Rough figures, taken from calculations and perturbed at random

A single La atom replacing Hf and the Ta-on-Hf substitution side by side in monoclinic HfO2 was studied in approximate HSE06, where its position of the -1/-2 level above the VBM equals 5.49 eV.